Values estimated by a neural network (not first-principles results):

CsGdF$_{4}$ (P-1, no. 2) by ML-r2SCAN+SOC => valence spin splitting coefficient α 0.0000 eV Å
SrRh$_{6}$SiAl$_{3}$ (P-6m2, no. 187) by ML-r²SCAN => universal anisotropy index 0.095
ErAuSn (F-43m), (110) surface, from the bulk band edges by ML-HSE (remark: 4f levels left out) => electron affinity 3.75 eV
Hf6ZrSc3Zn10 (C2) by ML-r²SCAN => permittivity at 633 nm (ε2) 24.6